* palladium containing dissolved fluorine at 850 kelvin: ML-DFT-r2SCAN segregation free energy at grain boundaries (ΔF$_{seg}$) -0.7 eV
* iridium containing dissolved nitrogen at 800 kelvin: ML-DFT-r2SCAN segregation free energy at grain boundaries (ΔF$_{seg}$) -1.1 eV